Output of a DFT surrogate for materials that may not exist:

## amorphous (Y₂O₃)₀.₃₄₂(SiO₂)₀.₆₅₈
an ML model of a learned potential results
mass per unit volume: 3.89 g/cm3